Approximate values: calculated results with some random noise added.

For a system consisting of O as an interstitial at the interface of Si0.5Ge0.5 on Si(001) (1.69×10¹⁴ per cm²) (remark: the alloy is an ordered stand-in), the approximate r2SCAN E_seg (relative to bulk Si₀.₅Ge₀.₅) is 0.09 eV.
For Zn in place of Al, Ga or In at the interface of In0.5Al0.5As on In0.5Ga0.5As(001) (0.72×10¹⁴ per cm²), the E_seg (relative to bulk In₀.₅Al₀.₅As) expected from approximate r2SCAN is about -0.2 eV.
The table lists the approximate r2SCAN ΔE_seg (bulk Si → interface) for GaP on Si(001) with In incorporated on Si sites at the interface (1.69×10¹⁴ per cm²) as -0.8 eV.
Note that the approximate r2SCAN E_seg (relative to bulk GaAs) for Sc substituting for Al or Ga at the Al₀.₅Ga₀.₅As/GaAs(001) interface (0.78×10¹⁴ per cm²) is about -0.1 eV.
The approximate HSE06 functional places the E_seg (relative to bulk AlN) for interfacial N-site Bi in the AlN/GaN(0001) heterostructure (2.85×10¹⁴ per cm²) at -1.89 eV.
The approximate r2SCAN number for the E_seg (relative to bulk GaAs) of B in place of Ga or In at the interface of In0.5Ga0.5P on GaAs(001) (0.78×10¹⁴ per cm²) is 0.0 eV.
Applied to the Cl interstitial at the interface between Ge and the Si(110) substrate (0.8×10¹⁴ per cm²) (remark: another sort of site lies lower), approximate r2SCAN gives the ΔE_seg (bulk Ge → interface) as -0.02 eV.
Within the approximate r2SCAN approximation, the E_seg (relative to bulk GaAs) for Zn substituting for Al or Ga at the Al₀.₅Ga₀.₅As/GaAs(001) interface (1.56×10¹⁴ per cm²) takes the value about 0.08 eV.
Note that the approximate r2SCAN E_seg (relative to bulk In₀.₅Ga₀.₅P) for Be substituting for Ga or In at the In₀.₅Ga₀.₅P/GaAs(001) interface (0.78×10¹⁴ per cm²) is about -0.20 eV.
The approximate HSE06 data give the ΔE_seg (bulk Ge → interface) for interstitial O at the Si₀.₅Ge₀.₅/Ge(001) interface (1.55×10¹⁴ per cm²) (remark: the alloy is an ordered stand-in) as about -1.81 eV.
Estimated E_seg (relative to bulk Si₀.₂₅Ge₀.₇₅) for interstitial hydrogen at the interface of germanium grown on (001)-oriented Si₀.₂₅Ge₀.₇₅ (1.59×10¹⁴ per cm²) (remark: the alloy is an ordered stand-in) (approximate HSE06): 0.07 eV.
